Machine-learning estimates, not calculations

4H-SiC, Ga on Si's site next to interstitial Co by ML-estimated HSE06 (remark: shallow levels aren't counted) → 0/-1 level, VBM-referenced 3.02 eV